Output of a DFT surrogate (not first-principles results)

According to ML-r2SCAN+rVV10, calcium tungstate (001)/TmAu(110), lattice match 3 (remark: this method failed a lab check) has a work of separation of 1.6 J/m².

According to ML-r2SCAN+rVV10, Si3Ge(112) [diamond structure (110)]/gallium phosphide (100), lattice match 2 (remark: this method failed a lab check) has a work of separation of 2.4 J/m².

At the ML-r2SCAN+rVV10 level, ditantalum silicide (112)/CsCl-type ZrNi(110) (remark: this method failed a lab check) shows a work of separation of 3.9 J/m².

At the ML-r2SCAN+rVV10 level, HfRu(110)/germanium(100), lattice match 3 (remark: this method failed a lab check) shows a work of separation of 2.9 J/m².